# Surrogate-model predictions for known or invented materials (not calculations)

When the largely disordered Ag₃Ti–amorphous Al₂O₃ interface is calculated with ML-r2SCAN (remark: a learned potential made the glass), the unrelaxed work of separation is 1.9 J/m².

When Al3Re on amorphous ZrO2 with 7 O/nm² between them is calculated with ML-r2SCAN (remark: a learned potential made the glass), the unrelaxed work of separation is 3.1 J/m².

We ran ML-r2SCAN on the Hf₃Y–amorphous HfO₂ interface (remark: a learned potential made the glass) and found that its unrelaxed work of separation is 3.6 J/m².

When La3Sb on amorphous SiO2 is calculated with ML-r2SCAN (remark: a learned potential made the glass), the unrelaxed work of separation is 2.5 J/m².

When the CaIr–amorphous HfSiO₄ interface is calculated with ML-r2SCAN (remark: a learned potential made the glass), the unrelaxed work of separation is 2.0 J/m².

We ran ML-r2SCAN on Zr3Sr on amorphous ZrO2 with 2 O/nm² between them (remark: a learned potential made the glass) and found that its unrelaxed work of separation is 3.7 J/m².

We ran ML-r2SCAN on the crystalline Ir₃W–amorphous Al₂O₃ interface (remark: a learned potential made the glass) and found that its unrelaxed work of separation is 2.0 J/m².

When the Sn₃Nb–amorphous Al₂O₃ interface, interfacial oxygen 2 nm⁻² is calculated with ML-r2SCAN (remark: a learned potential made the glass), the unrelaxed work of separation is 1.2 J/m².

We ran ML-r2SCAN on crystalline OsW on amorphous HfSiO4 (remark: a learned potential made the glass) and found that its unrelaxed work of separation is 1.7 J/m².

When the crystalline IrMg–amorphous Al₂O₃ interface, interfacial oxygen 2 nm⁻² is calculated with ML-r2SCAN (remark: a learned potential made the glass), the unrelaxed work of separation is 3.2 J/m².

When the Ir₃Mg–amorphous Al₂O₃ interface, interfacial oxygen 4.5 nm⁻² is calculated with ML-r2SCAN (remark: a learned potential made the glass), the unrelaxed work of separation is 2.8 J/m².

When crystalline Zr3TaN4 on amorphous ZrO2 with 4.5 O/nm² between them is calculated with ML-r2SCAN (remark: a learned potential made the glass), the unrelaxed work of separation is 5.4 J/m².